Machine-learning estimates, not calculations

ML-r2SCAN meta-GGA run on rock-salt titanium nitride, Sn–vacancy pair moving on the N sublattice finished: migration barrier = 4.03 eV
ML-predicted r2SCAN meta-GGA run on 4H-silicon carbide, Ca diffusing interstitially, +2 charge state finished: migration barrier = 2.42 eV
estimated HSE06 hybrid DFT run on zinc-blende ZnS, Ge diffusing interstitially, +1 charge state finished: migration barrier = 0.76 eV
surrogate HSE06 hybrid DFT run on tetragonal zirconia, Mo diffusing interstitially, +2 charge state finished: migration barrier = 2.05 eV
ML-estimated r2SCAN meta-GGA run on cuprite cuprous oxide, C diffusing interstitially, -2 charge state finished: migration barrier = 1.22 eV
ML-estimated r2SCAN meta-GGA run on polar orthorhombic hafnium oxide, Pd diffusing interstitially, +2 charge state finished: migration barrier = 2.23 eV
surrogate HSE06 hybrid DFT run on ZnTe (F-43m), H migration by the interstitial mechanism, zinc-blende, charge +1 finished: migration barrier = 0.54 eV
ML-predicted r2SCAN meta-GGA run on Au (Fm-3m), Ge migration by the vacancy mechanism, fcc, on Au's site, paired with a vacancy of Au finished: migration barrier = 0.39 eV
surrogate r2SCAN meta-GGA run on zinc-blende boron arsenide, O diffusing interstitially, -2 charge state finished: migration barrier = 2.28 eV
surrogate r2SCAN meta-GGA run on diamond-cubic silicon, Pd–vacancy pair moving on the Si sublattice, +1 charge state finished: migration barrier = 1.28 eV
ML-predicted r2SCAN meta-GGA run on rhombohedral yttrium oxyfluoride, Sn diffusing interstitially, neutral finished: migration barrier = 1.61 eV
estimated r2SCAN meta-GGA run on rutile germanium dioxide, B diffusing interstitially, +1 charge state finished: migration barrier = 1.5 eV
ML-HSE06 hybrid DFT run on zinc-blende aluminum arsenide, Nb diffusing interstitially, neutral finished: migration barrier = 1.76 eV
ML-r2SCAN meta-GGA run on bixbyite yttrium oxide, Nb diffusing interstitially, +3 charge state finished: migration barrier = 2.2 eV
ML-predicted r2SCAN meta-GGA run on zinc-blende gallium arsenide, W diffusing interstitially, +2 charge state finished: migration barrier = 1.3 eV
surrogate r2SCAN meta-GGA run on SnO2 (P42/mnm), Br migration by the interstitial mechanism, rutile, charge -1 finished: migration barrier = 0.39 eV
ML-predicted r2SCAN meta-GGA run on C (Fd-3m), Cd migration by the vacancy mechanism, diamond-cubic, on C's site, paired with a vacancy of C, charge -1 finished: migration barrier = 9.38 eV
surrogate r2SCAN meta-GGA run on NiSi (Pnma), S migration by the vacancy mechanism, orthorhombic, on Si's site, paired with a vacancy of Si finished: migration barrier = 1.51 eV
ML-HSE06 hybrid DFT run on ZnSe (F-43m), Nb migration by the interstitial mechanism, zinc-blende, charge +3 finished: migration barrier = 1.42 eV
estimated HSE06 hybrid DFT run on HfSiO4 (I41/amd), Ru migration by the interstitial mechanism, zircon-type, charge 0 finished: migration barrier = 0.95 eV
ML-estimated r2SCAN meta-GGA run on fluorite-type nickel disilicide, H–vacancy pair moving on the Ni sublattice finished: migration barrier = 2.02 eV
estimated r2SCAN meta-GGA run on anatase titanium dioxide, Zr diffusing interstitially, +2 charge state finished: migration barrier = 1.26 eV
surrogate r2SCAN meta-GGA run on wurtzite aluminum nitride, Si–vacancy pair moving on the N sublattice, neutral finished: migration barrier = 4.95 eV
surrogate r2SCAN meta-GGA run on fcc aluminum, O diffusing interstitially finished: migration barrier = 0.85 eV
ML-estimated r2SCAN meta-GGA run on β-silicon nitride, C diffusing interstitially, neutral finished: migration barrier = 1.13 eV
ML-estimated r2SCAN meta-GGA run on TaC (Fm-3m), Mo migration by the vacancy mechanism, rock-salt, on Ta's site, paired with a vacancy of Ta finished: migration barrier = 5.09 eV
estimated HSE06 hybrid DFT run on bixbyite indium oxide, Ga–vacancy pair moving on the In sublattice, -3 charge state finished: migration barrier = 2.13 eV
estimated r2SCAN meta-GGA run on GaP (F-43m), As migration by the interstitial mechanism, zinc-blende, charge +3 finished: migration barrier = 1.54 eV
ML-HSE06 hybrid DFT run on fluorite-type calcium fluoride, Au diffusing interstitially, +3 charge state finished: migration barrier = 1.97 eV
estimated r2SCAN meta-GGA run on hexagonal boron nitride, Co diffusing interstitially, neutral finished: migration barrier = 0.15 eV
ML-HSE06 hybrid DFT run on BeO (P63mc), Ge migration by the interstitial mechanism, wurtzite, charge +2 finished: migration barrier = 1.68 eV
ML-HSE06 hybrid DFT run on SiO2 (P3221), Cu migration by the interstitial mechanism, α-quartz, charge 0 finished: migration barrier = 0.13 eV